Predictions of a model fitted to DFT (not first-principles results).

1. amorphous Zn49Zr36Co15 oxide: ML-r2SCAN (remark: a learned potential made the glass) static dielectric constant ε_0 18.2